Surrogate-model predictions

crystal & functional & remark & ideal work of separation [J/m2] \\
\hline
IrGe(011) on top of KSmS$_2$(0001) & estimated r²SCAN+rVV10 & this method failed a lab check: work of separation & 0.3 \\
Mg(0001) on top of ZnSnP$_2$(100) & estimated r²SCAN+rVV10 & this method failed a lab check: work of separation & 1 \\
Cu(100) on top of TiSi$_2$(021) [Cmcm] & estimated r²SCAN+rVV10 & - & 3 \\
V$_3$Si(100) on top of NiSb$_2$(101) & estimated r²SCAN+rVV10 & - & 2.9 \\
SnTe(100) on top of B$_6$As(10$\bar{1}$1) & estimated r²SCAN+rVV10 & - & 1.4 \\
Dy(0001) on top of KDyS$_2$(10$\bar{1}$4) & estimated r²SCAN+rVV10 & this method failed a lab check: work of separation & 1.2 \\
VFeSb(110) on top of BaPdS$_2$(110) & estimated r²SCAN+rVV10 & - & 1.2 \\
Al(111) on top of Mg$_2$Sn(111) & estimated r²SCAN+rVV10 & this method failed a lab check: work of separation & 0.9 \\
ThSe(100) on top of KYS$_2$(10$\bar{1}$4) & estimated r²SCAN+rVV10 & this method failed a lab check: work of separation & 1.1 \\
NbSb$_2$(20$\bar{1}$) on top of RuAl(111) & estimated r²SCAN+rVV10 & - & 3.1 \\
PtSn(10$\bar{1}$1) on top of PdTe(10$\bar{1}$0) & estimated r²SCAN+rVV10 & - & 1.5 \\
MoC(10$\bar{1}$0) on top of SnSe(010) [Cmcm] & estimated r²SCAN+rVV10 & this method failed a lab check: work of separation & 0.9 \\
La$_2$O$_2$Te(102) on top of Sm$_2$O$_2$Te(102) & estimated r²SCAN+rVV10 & - & 1.5 \\
P4/mmm SrNb4O6(001) on R-3m GaGeTe(0001) & estimated r²SCAN+rVV10 & this method failed a lab check: work of separation & 0.7 \\
Cmcm CaAg(001) on I4/mmm Pa(101) & estimated r²SCAN+rVV10 & - & 2 \\
SrO$_2$(001) on top of Ba$_2$ZnBi$_2$(010) & estimated r²SCAN+rVV10 & - & 0.5 \\
HoHg(100) on top of LuIr$_2$(111) & estimated r²SCAN+rVV10 & - & 3.9 \\
Ni$_2$B(211) on top of SrO$_2$(001) & estimated r²SCAN+rVV10 & this method failed a lab check: work of separation & 1.7 \\
F-43m AlSb(110) on Pm-3m LaAlO3(110) & estimated r²SCAN+rVV10 & - & 1.2 \\
Nb$_4$AlC$_3$(0001) on top of ZrB$_{12}$(111) & estimated r²SCAN+rVV10 & - & 7.8 \\
BaS$_3$(001) on top of GeS(001) & estimated r²SCAN+rVV10 & - & 0.3 \\
Pnma HfSi(001) on C2/m CoGe(001) & estimated r²SCAN+rVV10 & - & 3.5 \\
c-BN(110) on top of ZnTe(110) & estimated r²SCAN+rVV10 & - & 0.3 \\
cubic LaMg(110) grown on cubic Tl2PtCl6(110) & estimated r²SCAN+rVV10 & this method failed a lab check: work of separation & 2.1 \\